ML estimates for materials that may not exist (not first-principles results):

[ML-r²SCAN+rVV10 with HSE06 band edges] Re4PS8Br2 [P-1], Br antisite on the P site (Br_P) (remark: further charges may be stable): donor level (+1/0) above Ev = 0.75 eV
[ML-r²SCAN+rVV10] Pnma SrTa2O6(001) on Immm CsS(011) (remark: this method failed a lab check): interface separation energy = 0.51 J m⁻²
[ML-r²SCAN] YIr2/ZnS(001) stack: interface energy per unit area = -0.12 J m⁻²
[ML-r²SCAN+rVV10 with HSE06 band edges] Fe(110)/La2SiO5(100) stack: Schottky barrier height for electrons = 2.27 eV
[ML-r²SCAN] CrPd4Au2 [P1]: G = 46.5 GPa
[ML-r²SCAN] amorphous Co44B36Fe20 (remark: a learned potential made the glass; the modulus is about 15% above a fully relaxed glass's): Young's modulus = 217 GPa
[ML-r²SCAN] amorphous Al2O3–SiO2–TiO2 (36.1 mol% Al2O3, 59.9 mol% SiO2, 4.1 mol% TiO2) (remark: a learned potential made the glass): static relative permittivity = 6.17
[an ML model of a dielectric-dependent hybrid + SOC] SrHf0.5Sn0.5O3/LaInO3 on PbSnO3(001) (remark: this method failed a lab check): conduction band offset ΔEc (positive if lower in the first layer) = -1.12 eV
[ML-r²SCAN] KSbS2 [C2/c]: electronic contribution to the dielectric constant from r2SCAN = 5.26
[ML-r²SCAN] Na4Al3Ge3O12(ScH4) [P-43n], at 300 K: isotopically pure lattice thermal conductivity = 3.6 W m-1 K-1
[ML-r²SCAN] Sc4B [P-6m2], neutral Sc-site vacancy (V_Sc), under scandium-rich conditions: defect formation enthalpy ΔHf = 2.06 eV
[ML-r²SCAN+rVV10] C26H24CoN2Se12 [P-1]: predicted Eg = 0.30 eV
[ML-HSE] Bi4V2O11 [P2_1], native O interstitial (O_i) (remark: further charges may be stable): donor level (+1/0) above Ev = 0.96 eV
[ML-r²SCAN] Sc5ZnGa5Co [P4/nmm]: Drude plasma frequency = 2.91 eV
[ML-HSE] BaZrGe2O7 [C2]: ε_inf = 3.35
[ML-r²SCAN+rVV10] Hg2TeMoSe3 [P-1], T/K = 300: isotopically pure lattice thermal conductivity = 0.91 W m-1 K-1
[ML-r²SCAN+rVV10] Na2ICl [R-3m], (10-14) surface: specific surface energy = 0.25 J m⁻²
[ML-HSE] LiPSOF2 [P-1]: predicted Eg = 5.73 eV
[ML-r²SCAN+rVV10] amorphous La5As7S88 (at.%) (remark: a learned potential made the glass): mass density (ρ) = 2.44 g/cm^3
[ML-r²SCAN+rVV10] cubic NiAl(110) deposited on tetragonal CdAs2(110), lattice match 2 (remark: this method failed a lab check): interface separation energy = 1.31 J m⁻²
[ML-r²SCAN+rVV10 with HSE06 band edges] Ag(111)/MgF2(110) stack: Schottky barrier height for electrons = 2.78 eV
[ML-r²SCAN with HSE06 band edges] RhGe/diamond(001) stack (remark: this method failed a lab check): Schottky barrier height for electrons = 4.62 eV
[ML-r²SCAN+rVV10] KCl [Fm-3m], (110) surface: specific surface energy = 0.31 J m⁻²
[ML-r²SCAN+rVV10] Sr4PbSe5 [Pmmm]: bulk modulus B = 47.6 GPa